1. Sr2Al8ZnPd3Pt [No. 156]: ML-r2SCAN mean interband ε″ (800–2500 nm) 33
2. LaBi2RuO8 [No. 65]: ML-r2SCAN mean interband ε″ (800–2500 nm) 7
3. Ti11HgB24 [No. 166]: ML-r2SCAN mean interband ε″ (800–2500 nm) 38
4. Ba2Mg4Sn2BiRh [P-6m2]: ML-r2SCAN+rVV10 mean interband ε″ (800–2500 nm) 13
5. Y6Mg5Ga [No. 25]: ML-r2SCAN mean interband ε″ (800–2500 nm) 28
6. Ac2Ni3Pd3 [No. 47]: ML-r2SCAN mean interband ε″ (800–2500 nm) 24
7. Sr4Al2Ga6SnPd7 [No. 25]: ML-r2SCAN mean interband ε″ (800–2500 nm) 40
8. Er2NiSn6 [No. 65]: ML-r2SCAN mean interband ε″ (800–2500 nm) 38
9. YTiGa12Pt2 [No. 115]: ML-r2SCAN mean interband ε″ (800–2500 nm) 52
10. Dy4Al3Rh3Pb4 [No. 12]: ML-r2SCAN mean interband ε″ (800–2500 nm) 31
11. HfTiZnN [No. 129]: ML-r2SCAN mean interband ε″ (800–2500 nm) 30
12. Nb9PPd3Pt5Au6 [No. 189]: ML-r2SCAN mean interband ε″ (800–2500 nm) 49
13. La3Sn [No. 225]: ML-r2SCAN mean interband ε″ (800–2500 nm) 44
14. ScMoBe4 [No. 194]: ML-r2SCAN mean interband ε″ (800–2500 nm) 41
15. Nb4CuIn3 [No. 123]: ML-r2SCAN mean interband ε″ (800–2500 nm) 34
16. Sr2CaPt3As4 [P-4m2]: ML-r2SCAN mean interband ε″ (800–2500 nm) 25
17. Au4Sn3In [No. 166]: ML-r2SCAN mean interband ε″ (800–2500 nm) 40
18. Pt2ZnSn [No. 187]: ML-r2SCAN mean interband ε″ (800–2500 nm) 16
19. NiAg2Li6 [Immm]: ML-r2SCAN mean interband ε″ (800–2500 nm) 32
20. GdGa2Cu2 [I4/mmm]: ML-r2SCAN mean interband ε″ (800–2500 nm) 29
21. BaCa3Fe8As2P6 [Pm]: ML-r2SCAN mean interband ε″ (800–2500 nm) 19
22. HfCoB3 [Cmcm]: ML-r2SCAN mean interband ε″ (800–2500 nm) 30
23. Ca4Se3 [No. 166]: ML-r2SCAN mean interband ε″ (800–2500 nm) 7
24. MgCuAg2Ge2Sb2 [No. 123]: ML-r2SCAN mean interband ε″ (800–2500 nm) 42
25. Ag2ZnIn2 [No. 15]: ML-r2SCAN mean interband ε″ (800–2500 nm) 67
26. Co4Ni5 [I4/mmm]: ML-r2SCAN mean interband ε″ (800–2500 nm) 40
27. ZrSe [No. 225]: ML-r2SCAN mean interband ε″ (800–2500 nm) 19
28. ScNi6Ga5 [No. 65]: ML-r2SCAN mean interband ε″ (800–2500 nm) 22
29. YZnIn [No. 189]: ML-r2SCAN mean interband ε″ (800–2500 nm) 35
30. NiOTe [No. 14]: ML-r2SCAN+rVV10 mean interband ε″ (800–2500 nm) 21
31. Co3ZnMg2 [No. 123]: ML-r2SCAN mean interband ε″ (800–2500 nm) 33
32. Ni2SnSe3 [No. 4]: ML-r2SCAN mean interband ε″ (800–2500 nm) 30